Machine-learning estimates, not calculations

Compound, Space group, Case, Method, Remark, Result
α-tin monoxide, -, N(O)-N(O) complex, ML-predicted HSE06, shallow levels aren't counted, (0/−1) defect level above the top of the valence band 0.35 eV
wurtzite AlN, P63mc, Be on Al's site next to interstitial Cr, estimated HSE06, -, "association energy (Be(Al)× + Crᵢ•• → (Be(Al)-Crᵢ)••, isolated defects minus complex) 2.12 eV"
rutile tin dioxide, -, "vacancy-assisted diffusion of substitutional iron on tin sites, -4 charge state", ML-estimated r2SCAN, -, migration barrier 2.5 eV
m-zirconia, -, W(Zr)-Niᵢ complex, ML-HSE06, -, "association energy (neutral defects, isolated defects minus complex) 0.46 eV"
wurtzite beryllium oxide, -, "Gaᵢ diffusion, -1 charge state", ML-predicted r2SCAN, -, migration barrier 1.1 eV
monoclinic hafnium oxide, "P2₁/c, no. 14", Beᵢ-Fᵢ complex, ML-estimated HSE06, -, "association energy (Beᵢ•• + Fᵢ′ → (Beᵢ-Fᵢ)•, isolated defects minus complex) 0.99 eV"
bulk 2H-tungsten disulfide, -, "Inᵢ diffusion, +1 charge state", ML-predicted HSE06, -, migration barrier 1.36 eV
4H-silicon carbide, -, "Hfᵢ diffusion, +2 charge state", ML-predicted HSE06, -, migration barrier 2.41 eV
zinc-blende SiGe, -, "Sn(Ge)-Cuᵢ complex, compositionally ordered alloy", ML-estimated HSE06, -, "association energy (Sn(Ge)× + Cuᵢ• → (Sn(Ge)-Cuᵢ)•, isolated defects minus complex) 0.11 eV"
cubic scandium oxide, "Ia3̄, no. 206", Ca(Sc)-Feᵢ complex, ML-predicted HSE06, shallow levels aren't counted, (+1/0) defect level above the top of the valence band 2.8 eV
InGaZnO4, P2/m, "B on In's site next to Ca on Ga's site, an ordered alloy", surrogate HSE06, shallow levels aren't counted, (+2/+1) defect level above the top of the valence band 0.01 eV
wurtzite GaN, P63mc, vacancy of N next to interstitial Be, surrogate HSE06, -, "association energy (V(N)• + Beᵢ•• → (V(N)-Beᵢ)•••, isolated defects minus complex) -0.49 eV"
beta-Ga2O3, C2/m, Ag on Ga's site next to F on O's site, estimated HSE06, -, "association energy (Ag(Ga)• + F(O)• → (Ag(Ga)-F(O))••, isolated defects minus complex) 0.16 eV"
GaSb, F-43m, "vanadium migration by the interstitial mechanism, zinc-blende, charge +1", estimated HSE06, -, migration barrier 0.93 eV
gallium arsenide, -, In(Ga)-Si(Ga) complex, ML-estimated HSE06, -, "association energy (In(Ga)× + Si(Ga)• → (In(Ga)-Si(Ga))•, isolated defects minus complex) 0.02 eV"
rutile germanium dioxide, -, Mo(Ge)-Fᵢ complex, ML-HSE06, -, "association energy (Mo(Ge)× + Fᵢ′ → (Mo(Ge)-Fᵢ)′, isolated defects minus complex) 0.5 eV"
hexagonal boron nitride, -, Be(B)-Sc(B) complex, ML-estimated HSE06, shallow levels aren't counted, (0/−1) defect level above the top of the valence band 1.69 eV
cuprite cuprous oxide, -, "Znᵢ diffusion, neutral", ML-predicted r2SCAN, -, migration barrier 0.27 eV
cubic yttrium oxide, -, Sb(Y)-Si(O) complex, ML-estimated HSE06, -, "association energy (Sb(Y)•• + Si(O)•••• → (Sb(Y)-Si(O))••••••, isolated defects minus complex) -0.56 eV"
ceria (CeO2), Fm-3m, B on Ce's site next to Mn on Ce's site, ML-estimated HSE06, shallow levels aren't counted, (+2/+1) defect level above the top of the valence band 0.89 eV
germanium, -, As(Ge)-Ba(Ge) complex, estimated HSE06, shallow levels aren't counted, (0/−1) defect level above the top of the valence band 0.44 eV
sphalerite (zinc sulfide), -, Fe(Zn)-Mnᵢ complex, ML-predicted HSE06, -, "association energy (neutral defects, isolated defects minus complex) 0.66 eV"
CaF2, Fm-3m, "Pd migration by the interstitial mechanism, fluorite-type, charge 0", surrogate HSE06, -, migration barrier 0.79 eV
zinc oxide, -, Si(Zn)-Zr(Zn) complex, ML-HSE06, -, "association energy (p-type limit, EF = Ev, isolated defects minus complex) -1.65 eV"